# Output of a DFT surrogate for known or invented materials (not first-principles results)

In0.6875Ga0.3125As0.5625P0.4375–Ge1−xSnx (x = 0.125) heterointerface on a (001) GaAs0.625P0.375 substrate / ML-HSE06 + spin-orbit coupling (remark: this method failed a lab check) / hole barrier from the first layer into the second: -0.83 eV
Ge25Sb8Se52Te15 glass / ML-r²SCAN+D3 (remark: a learned potential made the glass) / predicted gap without tail states: 1.45 eV
manganese (#225), Ca at infinite dilution / ML-r²SCAN / heat of solution from its element: 1.98 eV
ZrB2 (P6/mmm), B and Zr on each other's sites, charge: 0 / ML-r²SCAN / energy to exchange two nearby atoms: 13.83 eV